# Values estimated by a neural network for real and hypothetical materials (not calculations)

[ML-DFT-r2SCAN] CdZnSe2 (space group Pmc21): electronic band gap at the r2SCAN level without SOC = 1.4 eV
[ML-DFT-r2SCAN] In3AsS3 (space group Cm): electronic band gap at the r2SCAN level without SOC = 0.8 eV
[ML-DFT-r2SCAN] Ag2Sc2ZrS6 (space group C2/m): electronic band gap at the r2SCAN level without SOC = 1.3 eV
[ML-DFT-r2SCAN] Rb6Sr5Ca4Th3F38 (space group P21): electronic band gap at the r2SCAN level without SOC = 1.1 eV